Estimates from a network trained on simulations for possibly hypothetical materials (not simulated directly):

When Cd3Zr on an a-HfO2 substrate is calculated with ML-r2SCAN (remark: a learned potential made the glass; this method failed a lab check), the metal gate effective work function is 3.59 eV.
We ran ML-r2SCAN on Pb2Mg3Li4Rb6Cl20 (#227) and found that its electronic contribution to the dielectric constant from r2SCAN is 2.82.
We ran ML-r2SCAN+rVV10 on Zn2Sn2SbP3 (C2) (remark: without LO-TO splitting) and found that its highest-frequency Γ mode without LO–TO splitting is 340 cm⁻¹.
We ran ML-r2SCAN+rVV10 with HSE06 band edges on the WC(10-11)/SrCuAs(10-10) interface (remark: this method failed a lab check) and found that its n-type Schottky barrier height is 0.59 eV.